Surrogate-model predictions

Task: estimate the ML-estimated r2SCAN+rVV10 result for Cmcm Hf3AlN(010) on F-43m AlP(110) (remark: this method failed a lab check: work of separation).
Answer: work of separation 2.8 J/m²

Q: What does ML-estimated r2SCAN+rVV10 give for the polar orthorhombic hafnia-structured HfO2(210)/La(001) interface (remark: this method failed a lab check: a work of adhesion's change between two substrates)?
A: The work of separation is 1.74 J/m².